Estimates, from a fitted model

For each compound: ML-estimated highest phonon frequency [wavenumbers]; ML-estimated heat of formation [eV atom⁻¹]; ML-estimated Debye temperature [kelvin]
Li$_{0.94}$H$_{0.06}$OK | 820, -1.65, 377
BaAs2PtO8 | 900, -1.66, 298
Hf$_{4}$Fe$_{6}$GeO$_{18}$ | 770, -2.55, 489
PrTaO$_{4}$ | 820, -3.52, 404
In$_{5}$Ge$_{3}$N [P6$_{3}$/mmc] | 420, 0.03, 213
MnV$_{2}$Nb$_{4}$ | 310, -0.04, 328
Ba$_{2}$SrTe$_{0.8}$S$_{0.2}$O$_{6}$ | 820, -2.69, 365
LuMoO4Cl | 900, -2.62, 278
Tm$_{3}$Fe$_{5}$O$_{12}$ | 730, -2.61, 504
FeNi$_{2}$H$_{6}$ | 1500, 0.02, 577
CsFe(SeS$_{4}$)$_{2}$ | 480, -0.36, 187
Hg$_{3}$Se$_{2}$Sn$_{2}$ | 160, -0.24, 133
Cs4ZnP2 | 390, -0.52, 128
NaNb$_{0.75}$Ta$_{0.25}$O$_{3}$ [Pm-3m] | 810, -2.75, 505
Ba$_{2}$MnO$_{2}$F$_{2}$ | 470, -3.24, 309
K$_{2}$LiO(BN)$_{6}$ | 1900, -1.35, 504